Estimated by a model fitted to DFT

Task: estimate the surrogate r²SCAN+rVV10 result for a film of hexagonal Cd (0001) on monoclinic V2O5 (001) (remark: this method failed a lab check: work of separation).
Answer: ideal work of separation (W_sep) 0.86 J/m2

Q: What does surrogate r²SCAN+rVV10 give for Y (0001) on a Si-terminated Ti3SiC2 (0001) substrate (remark: this method has passed no lab check, and failed one on pairs that react)?
A: The separation work is 3.82 J/m2.

Q: What does surrogate r²SCAN+rVV10 give for a film of hexagonal Nb2AlC (0001) on tetragonal BaSrTi2O6 (100) [perovskite (110)] (remark: this method failed a lab check: work of separation)?
A: The ideal work of separation (W_sep) is 2.28 J/m2.

Task: estimate the surrogate r²SCAN+rVV10 result for a film of cubic Mo3Ge (100) on rhombohedral MgCN2 (01-12) (remark: this method failed a lab check: work of separation).
Answer: ideal work of separation (W_sep) 1.26 J/m2